Estimates for ideal, clean interfaces

At the surrogate r²SCAN+rVV10 level, a Ti₂AlC (0001)/MnTe (0001) junction (remark: this method failed a lab check: work of separation) shows a work of separation of 2.28 J/m².
At the surrogate r²SCAN+rVV10 level, I4/mmm In(110) on Pm-3m LuPd(100) shows a work of separation of 2.62 J/m².
At the surrogate r²SCAN+rVV10 level, a Hf (0001)/NbIr₃ (110) junction shows a work of separation of 6.47 J/m².
At the surrogate r²SCAN+rVV10 level, an YSi (111)/Pt₂Si₃ (0001) junction shows a work of separation of 2.62 J/m².
At the surrogate r²SCAN+rVV10 level, a ScAl₃ (111)/Ir (111) junction shows a work of separation of 4.78 J/m².
At the surrogate r²SCAN+rVV10 level, a LiPd (10-11)/Cu₁₅Si₄ (110) junction shows a work of separation of 2.89 J/m².
According to surrogate r²SCAN+rVV10, Fm-3m TaN(100) on Pnma TiSi(210) has a work of separation of 2.15 J/m².
According to surrogate r²SCAN+rVV10, a MoB (001)/CrB (111) junction has a work of separation of 4.79 J/m².
At the surrogate r²SCAN+rVV10 level, a TmIn₃ (110)/perovskite CaSnO₃ (001) junction (remark: this method failed a lab check: work of separation) shows a work of separation of 2.04 J/m².
According to surrogate r²SCAN+rVV10, F-43m GaP(111)A on F-43m GaAs(111)B has a work of separation of 2.61 J/m².
According to surrogate r²SCAN+rVV10, an ErNiSb (110)/BaBiO₃ (010) junction has a work of separation of 2.9 J/m².
According to surrogate r²SCAN+rVV10, F-43m ZnS(100) on P21/m Bi2In4S9(001) has a work of separation of 0.62 J/m².